Surrogate-model predictions

Calculations on BaZnO2(01-12) (P3_121) on a CuI(100) (F-43m) substrate with surrogate r²SCAN+rVV10 yield an interface separation energy of 0.9 J m⁻².